Task: estimate the ML-DD-r²SCANH with spin-orbit coupling result for tetragonal Ta2Gd2O5N2 in I4122, #98.
Answer: estimated band gap 3.92 eV

Q: What does ML-hybrid DFT (HSE06) give for triclinic WSmO3N in P-1, #2 (remark: 4f levels left out)?
A: The estimated band gap is 4.02 eV.

Task: estimate the ML-hybrid DFT (HSE06) result for monoclinic PtSeO4 in C2/c, #15.
Answer: estimated band gap 3.36 eV

Q: What does an ML model of an optimally tuned hybrid with spin-orbit coupling give for CuPt2O2(PO4) in C2/c?
A: The estimated band gap is 1.55 eV.

Q: What does ML-hybrid DFT (HSE06) give for triclinic Tl2U3O20Cl4 in P-1, #2?
A: The estimated band gap is 3.61 eV.

Q: What does ML-hybrid DFT (HSE06) give for triclinic V2SiO4 in P-1, #2?
A: The estimated band gap is 2.53 eV.

Task: estimate the ML-GW (G₀W₀@r²SCAN) result for SiSb5PS11 in P-3m1.
Answer: estimated band gap 1.61 eV

Q: What does ML-DD-r²SCANH with spin-orbit coupling give for triclinic Pd3Cu6Zr6O16 in P-1, #2?
A: The estimated band gap is 1.75 eV.

Q: What does ML-hybrid DFT (HSE06) give for monoclinic BiCd2LiO4 in Pc, #7?
A: The estimated band gap is 2.79 eV.

Task: estimate the ML-hybrid DFT (HSE06) result for tetragonal MgHo2Si2 in P4/mbm, #127 (remark: 4f levels left out).
Answer: estimated band gap 0.00 eV

Q: What does ML-hybrid DFT (HSE06) give for monoclinic Bi2Ra7Ba7S29O5 in Cc, #9?
A: The estimated band gap is 2.58 eV.

Task: estimate the ML-hybrid DFT (HSE06) result for triclinic Al17La6Be6TlO6S36 in P1, #1.
Answer: estimated band gap 2.75 eV

Task: estimate the ML-hybrid DFT (HSE06) result for triclinic NiCu2TeO6 in P1, #1.
Answer: estimated band gap 2.94 eV

Q: What does ML-hybrid DFT (HSE06) give for monoclinic GaBeF5 in C2/c, #15?
A: The estimated band gap is 8.56 eV.

Q: What does ML-hybrid DFT (HSE06) give for orthorhombic SrGeN2 in Pna21, #33?
A: The estimated band gap is 3.72 eV.

Task: estimate the ML-hybrid DFT (HSE06) result for tetragonal ordered ZnSe0.2Te0.8 in I-4m2, #119.
Answer: estimated band gap 2.09 eV